# Machine-learning estimates for materials that may not exist (not simulated directly)

When orthorhombic Sr8V3Rh2Cl2O18 in Pbcn, No. 60 is calculated with ML-r2SCAN+U and HSE06, the static dielectric constant is 14.0.
When orthorhombic Cs2Au3US6 in Pnn2, No. 34 is calculated with ML-r2SCAN+rVV10 and PBEsol+U, the static dielectric constant is 10.2.